# Output of a DFT surrogate for possibly hypothetical materials

With ML-HSE06, we obtain for nickel substituting for zinc (Ni_Zn) in AgZnSbO₄ in P2₁/c, #14 (remark: further charges may be stable) a transition level ε(+/0) measured from the VBM of 0.13 eV.

Calculations on a gallium-site vacancy (V_Ga) in Ga₂ScN₃ in Imm2, #44 with ML-r2SCAN with HSE06 band edges (remark: further charges may be stable) yield a transition level ε(+/0) measured from the VBM of 1.30 eV.

Calculations on iodine substituting for tellurium (I_Te) in Li₁₀Te₄S₁₃ in Cm, #8 with ML-r2SCAN with HSE06 band edges (remark: further charges may be stable) yield a transition level ε(+/0) measured from the VBM of 1.21 eV.

With ML-DD-RSH-CAM, we obtain for V on Cd's site in HgCd7Te8 in F-43m (remark: further charges may be stable) a transition level ε(+/0) measured from the VBM of 0.71 eV.

Calculations on interstitial H in BN in F-43m with ML-r²SCAN (remark: further charges may be stable) yield a transition level ε(+/0) measured from the VBM of 3.71 eV.

Calculations on titanium substituting for yttrium (Ti_Y) in YAuSe₂ in C2/m, #12 with ML-r2SCAN with HSE06 band edges (remark: further charges may be stable) yield a transition level ε(+/0) measured from the VBM of 0.61 eV.

Calculations on fluorine substituting for oxygen (F_O) in palmierite-type Ba₃V₂O₈ with ML-r2SCAN with HSE06 band edges (remark: further charges may be stable) yield a transition level ε(+/0) measured from the VBM of 3.76 eV.

With ML-DD-RSH-CAM, we obtain for Be vacancy in BeSi2Sb2 in I-4 (remark: further charges may be stable) a transition level ε(+/0) measured from the VBM of 0.07 eV.

With ML-HSE06, we obtain for an aluminum-site vacancy (V_Al) in AlN in P6₃mc, #186 (remark: further charges may be stable) a transition level ε(+/0) measured from the VBM of 1.44 eV.

Calculations on O on N's site in Sr(SCN)2 in C2/c with ML-HSE06 (remark: further charges may be stable) yield a transition level ε(+/0) measured from the VBM of 2.54 eV.

Calculations on chromium substituting for tantalum (Cr_Ta) in AgTaO₃ in R-3c, #167 with ML-r2SCAN with HSE06 band edges (remark: further charges may be stable) yield a transition level ε(+/0) measured from the VBM of 1.00 eV.

With ML-r2SCAN+rVV10 with HSE06 band edges, we obtain for fluorine substituting for sulfur (F_S) in GeSeS in P2₁/c, #14 (remark: further charges may be stable) a transition level ε(+/0) measured from the VBM of 1.28 eV.